ML-r2SCAN+D3 gives a-As$_{46}$Se$_{40}$Te$_{14}$ (remark: a learned potential made the glass) a formation energy of 0.03 eV/atom.
ML-r2SCAN predicts that a-SiO$_{2}$-Sc$_{2}$O$_{3}$-Al$_{2}$O$_{3}$ (molar ratio 64.9:19.6:15.5) (remark: a learned potential made the glass) has a formation energy of -3.17 eV/atom.
ML-r2SCAN gives a-Si$_{0.67}$Ti$_{0.33}$O$_{1.36}$N$_{0.43}$ (remark: a learned potential made the glass) a formation energy of -2.43 eV/atom.
ML-r2SCAN+D3 predicts that a-Se$_{66}$S$_{22}$Ge$_{12}$ (remark: a learned potential made the glass) has a formation energy of -0.01 eV/atom.
ML-r2SCAN+D3 predicts that a-Te$_{72}$Sb$_{25}$Si$_{3}$ (remark: a learned potential made the glass) has a formation energy of 0.03 eV/atom.
ML-r2SCAN predicts that a-La$_{2}$O$_{3}$-Y$_{2}$O$_{3}$ (34 mol% Y$_{2}$O$_{3}$, balance La$_{2}$O$_{3}$) (remark: a learned potential made the glass) has a formation energy of -3.33 eV/atom.
ML-r2SCAN predicts that a-Al$_{0.86}$La$_{0.14}$O$_{1.25}$N$_{0.17}$ (remark: a learned potential made the glass) has a formation energy of -2.95 eV/atom.
ML-r2SCAN+D3 predicts that amorphous As31Si10Te54Se5 (remark: a learned potential made the glass) has a formation energy of 0.07 eV/atom.
ML-r2SCAN+D3 predicts that a-S$_{41}$As$_{28}$Ge$_{17}$In$_{14}$ (remark: a learned potential made the glass) has a formation energy of -0.23 eV/atom.
ML-r2SCAN predicts that a-La$_{2}$O$_{3}$-SiO$_{2}$-TiO$_{2}$ (molar ratio 37:54.8:8.2) (remark: a learned potential made the glass) has a formation energy of -3.43 eV/atom.
ML-r2SCAN gives amorphous S85Y12Al3 oxynitride with 26% N (remark: a learned potential made the glass) a formation energy of -1.86 eV/atom.
ML-r2SCAN+D3 predicts that a-Se$_{78}$S$_{10}$Si$_{9}$Ga$_{3}$ (remark: a learned potential made the glass) has a formation energy of -0.09 eV/atom.
ML-r2SCAN predicts that a-Sc$_{2}$O$_{3}$-SrO-SiO$_{2}$-Ta$_{2}$O$_{5}$ (molar ratio 48.1:24.8:20.2:7) (remark: a learned potential made the glass) has a formation energy of -3.42 eV/atom.
ML-r2SCAN+D3 predicts that a-Se$_{81}$Te$_{11}$Ge$_{8}$ (remark: a learned potential made the glass) has a formation energy of 0.03 eV/atom.
ML-r2SCAN gives a-La$_{0.52}$Si$_{0.3}$Mg$_{0.18}$O$_{0.83}$N$_{0.49}$ (remark: a learned potential made the glass) a formation energy of -2.54 eV/atom.
ML-r2SCAN gives a-Si$_{0.51}$Sc$_{0.26}$Ta$_{0.23}$O$_{1.23}$N$_{0.5}$ (remark: a learned potential made the glass) a formation energy of -2.50 eV/atom.